Learned estimates of DFT results for materials that may not exist:

amorphous SiO2/HfO2 gate stack with 75% Nd–25% Sr oxide dipole layer by ML-DFT-r2SCAN (remark: a learned potential made the glass; this method failed a lab check; the HfO2 is largely crystalline) -> threshold-voltage change (ΔVTH) -0.77 V
body-centered cubic V(110) with a cubic SrF2(111) overlayer, lattice match 4 by ML-r²SCAN+rVV10 (remark: this method failed a lab check) -> W_sep 1.1 J/m^2